Machine-learning estimates, not calculations

ML-r2SCAN meta-GGA predicts that migration of the tungsten interstitial in rhombohedral LiTaO<sub>3</sub> (+2 charge state) has a migration barrier of 2.3 eV. estimated HSE06 hybrid DFT gives Mn on Hf's site next to Zr on Hf's site in monoclinic HfO2 in P21/c (remark: shallow levels aren't counted) a transition level above valence band (-2/-3) of 5.1 eV. ML-HSE06 hybrid DFT gives B on Al's site next to Si on N's site in wurtzite AlN in P63mc a binding energy (positive if they attract) (Fermi level at mid-gap) of 1.26 eV. ML-estimated HSE06 hybrid DFT predicts that the Si<sub>Ga</sub>–Re<sub>Ga</sub> center in wurtzite GaN in P6<sub>3</sub>mc (remark: shallow levels aren't counted) has a transition level above valence band (+2/+1) of 2.07 eV. ML-predicted HSE06 hybrid DFT predicts that B on Ge's site next to S on O's site in alpha-quartz GeO2 in P3121 (remark: shallow levels aren't counted) has a transition level above valence band (+1/0) of 2.41 eV. ML-predicted HSE06 hybrid DFT gives the Cu<sub>Ga</sub>–As<sub>O</sub> center in beta-Ga<sub>2</sub>O<sub>3</sub> in C2/m a binding energy (positive if they attract) (As_O(-1) + Cu_Ga(-1) → As_O–Cu_Ga(-2)) of 0.78 eV. ML-predicted HSE06 hybrid DFT gives the O<sub>C</sub>–F<sub>C</sub> center in 4H-SiC in P6<sub>3</sub>mc a binding energy (positive if they attract) (between neutral defects) of 1.57 eV. ML-HSE06 hybrid DFT gives the F<sub>i</sub>–Mg<sub>C</sub> center in diamond (C) a binding energy (positive if they attract) (between neutral defects) of 4.57 eV. ML-estimated HSE06 hybrid DFT gives As on In's site next to C on P's site in zinc-blende InP in F-43m a binding energy (positive if they attract) (As_In(0) + C_P(-1) → As_In–C_P(-1)) of 0.28 eV. ML-HSE06 hybrid DFT gives the H<sub>i</sub>–K<sub>Al</sub> center in cubic AlAs a binding energy (positive if they attract) (between neutral defects) of 2.06 eV. ML-HSE06 hybrid DFT gives the Co<sub>i</sub>–Si<sub>Ga</sub> center in InGaZnO<sub>4</sub> in P2/m (an ordered alloy) (remark: shallow levels aren't counted) a transition level below conduction band (+3/+2) of 1.46 eV. ML-predicted HSE06 hybrid DFT gives La on Al's site next to interstitial vanadium (V, which isn't a vacancy) in α-Al2O3 in R-3c (remark: shallow levels aren't counted) a transition level above valence band (0/-1) of 7.18 eV. estimated HSE06 hybrid DFT gives the Ca<sub>Zr</sub>–Ba<sub>Zr</sub> center in m-ZrO<sub>2</sub> (remark: shallow levels aren't counted) a transition level above valence band (+1/0) of 0.68 eV. surrogate r2SCAN meta-GGA predicts that migration of the antimony interstitial in diamond-cubic Ge (+3 charge state) has a migration barrier of 1.38 eV. ML-r2SCAN meta-GGA gives migration of the barium interstitial in orthorhombic YF<sub>3</sub> (+2 charge state) a migration barrier of 1.81 eV. estimated HSE06 hybrid DFT predicts that F on O's site next to interstitial Ni in wurtzite ZnO in P63mc (remark: shallow levels aren't counted) has a transition level above valence band (+2/+1) of 1.58 eV.